# Estimates from a network trained on simulations for materials that may not exist

Formula  Functional  Contact potential [eV]
tetragonal Pd<sub>4</sub>Se (001)/hexagonal Zr<sub>5</sub>Al<sub>3</sub>C (0001)  ML-r2SCAN+rVV10  0.87
R-3m Y2C(0001) on P63/mmc Ti2GaC(0001)  ML-r2SCAN+rVV10  -0.80